Surrogate-model predictions

ML-estimated HSE06 hybrid DFT gives a pair made of a Cr interstitial and Se substituting for O (Cr_i–Se_O) in α-quartz silicon(IV) oxide in P3221 a binding energy (positive if they attract) (Se_O(0) + Cr_i(+2) → Se_O–Cr_i(+2)) of 0.56 eV. ML-HSE06 hybrid DFT predicts that a pair made of W substituting for Zn and Sr substituting for Zn (WZn–SrZn) in indium gallium zinc oxide in P2/m (an ordered alloy) has a binding energy (positive if they attract) (Sr_Zn(0) + W_Zn(+4) → Sr_Zn–W_Zn(+4)) of 0.08 eV. ML-HSE06 hybrid DFT predicts that In on Ga's site next to interstitial vanadium (V, which isn't a vacancy) in wurtzite GaN in P63mc has a binding energy (positive if they attract) (In_Ga(0) + vanadium_i(+2) → In_Ga–vanadium_i(+2)) of 0.1 eV. estimated HSE06 hybrid DFT predicts that interstitial O next to interstitial vanadium (V, which isn't a vacancy) in diamond cubic Si in Fd-3m has a binding energy (positive if they attract) (O_i(0) + vanadium_i(+1) → O_i–vanadium_i(+1)) of 0.79 eV. ML-HSE06 hybrid DFT predicts that a pair made of Te substituting for Si and Mg substituting for C (TeSi–MgC) in 4H-carborundum has a binding energy (positive if they attract) (Fermi level at mid-gap) of 2.68 eV. surrogate HSE06 hybrid DFT predicts that a pair made of a Na interstitial and Mg substituting for Hf (Na_i–Mg_Hf) in monoclinic hafnium(IV) oxide in P21/c has a binding energy (positive if they attract) (between neutral defects) of 4.78 eV. ML-HSE06 hybrid DFT predicts that a pair made of Cd substituting for Ga and C substituting for O (CdGa–CO) in beta-gallium sesquioxide has a binding energy (positive if they attract) (C_O(+2) + Cd_Ga(-1) → C_O–Cd_Ga(+1)) of 1.03 eV. surrogate HSE06 hybrid DFT gives a vacancy of Zn next to interstitial Li in wurtzite ZnO in P63mc a binding energy (positive if they attract) (Fermi level at mid-gap) of 2.51 eV.